Surrogate-model predictions

argutite (GeO2), Nb–H defect pair (Nb_Ge–H_i) / ML-HSE06 / association energy for Nb_Ge^{+1} + H_i^{+1} → (Nb_Ge-H_i)^{+2} (energy cost of separating the pair): -0.28 eV
zinc-blende AlAs [F-43m], Te–Zr defect pair (Te_As–Zr_Al) / ML-estimated HSE06 / association energy for Te_As^{+1} + Zr_Al^{-1} → (Te_As-Zr_Al)^{0} (energy cost of separating the pair): 0.8 eV
α-OSn, In–Na defect pair (In_Sn–Na_Sn) / estimated HSE06 / association energy for In_Sn^{-1} + Na_Sn^{-1} → (In_Sn-Na_Sn)^{-2} (energy cost of separating the pair): -0.25 eV
beta-Ga2O3 [C2/m], Sc on Ga's site next to interstitial H / estimated HSE06 / association energy for Fermi level at the conduction band minimum (energy cost of separating the pair): 0.09 eV